{"compound": "Ca5Au2 on InP(001)", "method": "ML-r²SCAN with HSE06 band edges", "remark": "this method failed a lab check", "electron barrier [eV]": 0.0}
{"compound": "BL TiNbSe4", "method": "ML-r²SCAN+rVV10", "remark": "this method failed a lab check", "work of separation [J/m²]": 0.36}
{"compound": "LaRu2Ge2", "space_group": "I4/mmm, tetragonal", "system": "(103) surface", "method": "ML-DFT (r2SCAN)", "work function [eV]": 4.0}
{"compound": "Ba3MgSi2O8", "space_group": "Fd-3", "system": "(100) surface, from the bulk band edges", "method": "ML-hybrid DFT (HSE06)", "ionization potential [eV]": 6.5}
{"compound": "V/BP(001) interface", "method": "ML-DFT (r2SCAN)", "interface energy [J/m²]": 0.6}
{"compound": "CaScTe2", "space_group": "P6_3/mmc, hexagonal", "method": "ML-hybrid DFT (HSE06)", "predicted band gap [eV]": 0.0}
{"compound": "RbF(100) (Fm-3m)/CaO(100) (Fm-3m) interface, coincidence cell 2", "method": "ML-r²SCAN+rVV10 with HSE06 band edges", "valence offset (film less substrate) [eV]": -3.3}
{"compound": "SnMg15Zn8Se16S8", "space_group": "P1, triclinic", "method": "ML-r²SCANh", "formation energy [eV/atom]": -1.3}
{"compound": "Bi2CoIrSe2", "space_group": "R-3, rhombohedral", "method": "ML-r²SCAN+rVV10", "hole mass [m_e]": 0.5}
{"compound": "MnMgRuO6", "space_group": "C2/c", "method": "ML-hybrid DFT (HSE06)", "predicted band gap [eV]": 1.1}
{"compound": "monolayer WSSe (S side down) on Mo(111)", "method": "ML-r²SCAN+rVV10", "unrelaxed work of separation [J/m²]": 1.8}
{"compound": "ordered Ta3W1.5Mo0.5", "space_group": "P2_1/m, monoclinic", "system": "(10-2) surface", "method": "ML-DFT (r2SCAN)", "work function [eV]": 4.8}